| formula | space group | case | theory | remark | result |
|---|---|---|---|---|---|
| Mo (110)/single-layer MoTe2 junction | - | - | ML-r²SCAN+rVV10 with HSE06 band edges | this method failed a lab check | electron injection barrier 0.65 eV |
| K0.5Ag0.5NbO3/SrTiO3 on SrTiO3(001) | - | - | an ML model of a dielectric-dependent hybrid with spin–orbit coupling | this method failed a lab check | valence band step from SrTiO3 to K0.5Ag0.5NbO3 0.26 eV |
| triclinic Na2Al2Te3S(10-2) surface | P1, #1 | - | ML-DFT-r2SCAN | - | surface formation energy 0.34 J/m² |
| orthorhombic TaPt | Cmmm, #65 | Pt–Ta antisite pair, charge: 0 | ML-DFT-r2SCAN | - | E_f (close antisite pair) 2.25 eV |
| cubic Cr (chromium) | Im-3m, #229 | single sulfur impurity atom | ML-DFT-r2SCAN | - | E_sol relative to the pure solute element 1.29 eV |
| Pm-3m Ca3PN(110) on Fm-3m MgO(100) | - | - | ML-r²SCAN+rVV10 with HSE06 band edges | - | valence band step from MgO to Ca3PN 4.14 eV |
| tetragonal Sr3NiRh11 | P4/mmm, #123 | - | ML-DFT-r2SCAN | - | formation energy per atom -0.04 eV per atom |
| trigonal Mg2In9Ga4Pt3 | P312, #149 | - | ML-DFT-r2SCAN | - | ωp 4.56 eV |